Every entry in this file is a machine-learned estimate of what the listed functional would return, not a calculated or measured result. Some random noise has been added.

Turning to La on Si's site next to Ru on Si's site in diamond cubic Si (Fd-3m), the ML-predicted HSE06 binding energy (positive if they attract) (between neutral defects) amounts to 1.64 eV.
In the ML-predicted HSE06 description of interstitial Pd attached to a vacant site bordered by one C in substitutional positions in diamond-cubic Ge, the neutral-interstitial binding energy is 3.7 eV.
The table lists the ML-predicted HSE06 binding energy (positive if they attract) (between neutral defects) for S_i-Ru_i in silicon-I as 0.81 eV.
What does ML-predicted HSE06 give for the binding energy (positive if they attract) (between neutral defects) of a complex of interstitial palladium and substitutional antimony in Si? 0.0 eV.
Within the ML-predicted HSE06 approximation, the pairing energy (neutral pair from neutral constituents, positive means attraction) for a gallium–tungsten defect pair (GaSi–WGe) in zinc-blende Si0.5Ge0.5 (chemically ordered alloy) takes the value about -0.2 eV.
This section concerns the complex formed when interstitial vanadium joins a monovacancy with three C substituted in its first shell in diamond-cubic Ge (Fd-3m) (remark: all defects neutral), whose stepwise interstitial binding energy in ML-predicted HSE06 is about 5.1 eV.
